ordered Sn0.5Ge0.5S [P21/c], temperature: 300 | ML-r²SCAN+rVV10 | κL (avg., isotopically pure, 300 K, r2SCAN-BTE) 2.1 W/mK
Na9Te18Ir5Pd4 [P3m1] | ML-r²SCAN+rVV10 | G-modulus 18 GPa
GaCa3LiGe2P18 [I-4] | ML-r²SCAN | bulk elastic modulus 45 GPa
InP [P63mc], Sn_In, in the growth regime where the defect forms most readily | ML-r²SCAN+rVV10 with HSE06 band edges (remark: further charges may be stable) | formation energy ΔEf with the Fermi level at the center of the bandgap 0.0 eV
AgCuMg2 [P4/mmm] | ML-r²SCAN | G-modulus 34 GPa
Zr12Ti3Sn2O4 [P4/mmm], (001) surface | ML-r²SCAN | electron work function 3.3 eV
P4/nmm SrTiN2(001) on P4/nmm NdOCl(001), fit 2 | ML-r²SCAN+rVV10 with HSE06 band edges (remark: 4f levels left out) | band offset VBM(SrTiN2) − VBM(NdOCl) 4.7 eV
Zn8Te7O [F-43m] | ML-r²SCAN | αV/3 at 300 K 9 ppm/°C
AcAgRb2I6 [P-3m1] | ML-r²SCAN+U | estimated band-gap energy 3.3 eV
TiRh3 on 4H-SiC(0001) | ML-r²SCAN | specific interface energy γi 0.7 J/m²
Ba6Te2Se3S [C2/m] | ML-r²SCAN and r²SCAN+rVV10 | ε∞ 5.0
Ta2Nb4C5 [C2/m], (001) surface | ML-r²SCAN | specific surface energy 2.4 J/m²
a-Ge28.9Sc11.3O29.9N29.9 | ML-r²SCAN+rVV10 (remark: a learned potential made the glass) | material density 4.5 g/cm³
RbCrO2 [P-1], (010) surface | ML-r²SCAN | ionization potential 1.5 eV
Sn2Sr3S7 [Pbam], (201) facet, from the bulk band edges | ML-HSE | ionization potential 5.6 eV
AlYSeS2 [P4mm] | ML-r²SCAN+rVV10 | electron effective mass m* 0.4 mₑ
TlI3 [C2/m] | ML-r²SCAN+rVV10 | electron effective mass m* 0.6 mₑ
Mg3Au [Cmcm], (131) facet | ML-r²SCAN | specific surface energy 0.9 J/m²
Y [P63/mmc], neutral Va_Y, yttrium chemical potential at its upper limit | ML-r²SCAN | E_f 2.0 eV
TiK2F6 [Fm-3m] | ML-r²SCAN | hole mass 10 mₑ
β-Al0.5In0.5GaO3/β-Al0.75Ga1.25O3 on β-Al0.25In0.25Ga1.5O3(010) | an ML model of a dielectric-dependent hybrid + SOC (remark: this method failed a lab check) | band offset CBM(β-Al0.75Ga1.25O3) − CBM(β-Al0.5In0.5GaO3) 0.8 eV
a-Y19.6Si16.1Ti3.5O45N15.8 | ML-r²SCAN (remark: a learned potential made the glass) | estimated energy gap including band tails 2.7 eV
ULaO4 [I41/amd] | ML-r²SCAN | estimated band-gap energy 0.5 eV
CaIn2S4 [Cccm], Au on In's site | ML-HSE (remark: further charges may be stable) | (−/0) defect level above the top of the valence band 1.4 eV